At the ML-r²SCAN level, NbTi (#11) shows a longitudinal speed of sound of 5.09 km s⁻¹.
At the ML-r2SCAN+rVV10 level, As2Ge (#55) shows a longitudinal speed of sound of 3.07 km s⁻¹.
According to ML-r²SCAN, Ir2Mg2Zn (#127) has a longitudinal speed of sound of 4.38 km s⁻¹.
According to ML-r²SCAN, KDyP2O7·2H2O (#14) has a longitudinal speed of sound of 4.73 km s⁻¹.